A fitted model's guesses for possibly hypothetical materials (not first-principles results):

We ran ML-r²SCAN+rVV10 on Fm-3m LaS(100) on Fd-3m MgCu2(111) (remark: this method failed a lab check) and found that its W_sep is 1.69 J m-2. When tin monoxide (001) on top of SrZrN2(10-14) is calculated with ML-r²SCAN+rVV10 (remark: this method failed a lab check), the W_sep is 0.43 J m-2.